# ML estimates for real and hypothetical materials (not first-principles results)

We ran ML-RPBE on the (111) surface of Si3Ge3PtO (C2/c) and found that its H adsorption energy (RPBE) is -0.54 eV.
When In0.6875Al0.3125As0.4375P0.5625/GaAs0.625P0.125Sb0.25 on InP(001) is calculated with ML-HSE06 + spin-orbit coupling (remark: this method failed a lab check), the valence-band edge of In0.6875Al0.3125As0.4375P0.5625 above that of GaAs0.625P0.125Sb0.25 is -0.66 eV.
When NaRbMgH4 (Cmcm) is calculated with ML-r²SCAN, the hole effective mass mh* is 1.31 mₑ.
When Pr2PtMg (Amm2) is calculated with ML-r²SCAN, the ΔHf is -0.67 eV/atom.
We ran an ML model of a dielectric-dependent hybrid + spin-orbit coupling on the β-Ga2O3–β-Al0.75In0.5Ga0.75O3 heterointerface, (010) orientation, at the in-plane lattice constant of β-Al1.5Ga0.5O3 (remark: this method failed a lab check) and found that its valence-band edge of β-Ga2O3 above that of β-Al0.75In0.5Ga0.75O3 is -0.13 eV.
When Ba3SiO5 (I4/mcm) is calculated with ML-r²SCAN, the orientation-averaged linear expansion coefficient α(300 K) is 14.8 ppm/°C.
When Ta2Ca4GeO11 (P3m1) is calculated with ML-r²SCAN, the r2SCAN electronic dielectric constant is 4.07.
We ran ML-r2SCAN+rVV10 on Pt(111)/MoB2(10−14) (rhombohedral MoB2 type) (remark: this method failed a lab check) and found that its ideal work of separation (W_sep) is 4.01 J/m².
We ran ML-r²SCAN on the Hf–N exchange defect in Hf3Ti4N (Pm-3m) (charge: 0) and found that its site-exchange energy for two neighboring atoms is 4.68 eV.
We ran ML-r²SCAN on the Ga2AsP(001)/RhIn interface and found that its interfacial energy is 0.86 J/m².
When LiAlB12H21N3 (Pmma) is calculated with ML-r2SCAN+rVV10, the electron band mass is 2.27 mₑ.
We ran ML-r²SCAN on a neutral rhodium vacancy (V_{Rh}) in Ga9Rh2 (P2_1/c) (Rh-rich) and found that its defect formation enthalpy ΔHf is 2.66 eV.
We ran ML-r²SCAN on a neutral selenium vacancy (V_{Se}) in Bi4Rb2Se7 (P2_1/m) (Se-rich) and found that its defect formation enthalpy ΔHf is 1.80 eV.
When SiO2/HfO2 (amorphous, oxide dipole layer with B/La = 50/50) is calculated with ML-r²SCAN (remark: a learned potential made the glass; this method failed a lab check; the HfO2 is largely crystalline), the Vth shift is -0.466 V.
When NaSr4Si4N8F (Pca21) is calculated with ML-HSE, the predicted bandgap energy is 3.91 eV.
When ML ZrNCl supported on Cd(0001) is calculated with ML-r2SCAN+rVV10, the unrelaxed interfacial cleavage energy is 0.36 J/m².